Properties predicted by machine learning for known or invented materials (not first-principles results).

[ML-r2SCAN+rVV10] RuO₂ (100) covered by Pt (001) (remark: this method failed a lab check): interface separation energy = 2.04 J/m2